Pr2Zr2O7 (space group C2/m), (110) surface, from the bulk band edges
functional: ML-DFT-HSE06
remark: 4f levels left out
ionization energy: 7.32 eV

La0.5Y0.5ScO3/SrSnO3 on BaSnO3(001)
functional: an ML model of a dielectric-dependent hybrid + spin-orbit coupling
remark: this method failed a lab check
barrier height for holes going from La0.5Y0.5ScO3 to SrSnO3: 0.59 eV

CaCuMg30O32 (space group P4/mmm), (113) surface, from the bulk band edges
functional: ML-DFT-HSE06
ionization energy: 5.24 eV

triclinic CaNaS10Sc2Tm2 (space group P1)
functional: ML-DFT-r2SCAN
electron effective mass m*: 1.13 m0